tetragonal CuNbGeSi (P4/nmm)
functional: ML-DFT-r2SCAN
C44: 108.7 GPa

monoclinic Cu2P7 (C2/m)
functional: ML-DFT-r2SCAN
C44: 59.2 GPa

orthorhombic FeZrSc2C4 (Immm)
functional: ML-DFT-r2SCAN
C44: 138.7 GPa

orthorhombic Nb2PS (Pmm2)
functional: ML-DFT-r2SCAN
C44: 116.8 GPa

tetragonal Au2NdGe2 (I4/mmm)
functional: ML-DFT-r2SCAN
C44: 45.3 GPa

orthorhombic Cu3CoLa2 (Pmm2)
functional: ML-DFT-r2SCAN
C44: 15.8 GPa

rhombohedral Hf7Nb6 (R-3m)
functional: ML-DFT-r2SCAN
C44: 35.5 GPa

orthorhombic AgIrMg4La2 (Amm2)
functional: ML-DFT-r2SCAN
C44: 20.7 GPa

cubic Li6O5SbBr (F-43m)
functional: ML-DFT-r2SCAN
C44: 47.9 GPa

Co4As3Rh5Pb4 (Amm2)
functional: ML-DFT-r2SCAN
C44: 39.0 GPa

La4HfAg2Ge2Se11 (Pnnm)
functional: ML-DFT-r2SCAN
C44: 29.3 GPa

rhombohedral GaGeSe (R-3m)
functional: ML-r²SCAN+rVV10
C44: 13.9 GPa

Dy3Mn3In2P (P-62m)
functional: ML-DFT-r2SCAN
C44: 64.4 GPa

monoclinic Ir9Sn2AlC3 (P2/m)
functional: ML-DFT-r2SCAN
C44: 87.1 GPa

orthorhombic FSe2Br (Pmma)
functional: ML-r²SCAN+rVV10
C44: 7.1 GPa

monoclinic Ti8Ga16As9Pt3 (C2)
functional: ML-DFT-r2SCAN
C44: 57.0 GPa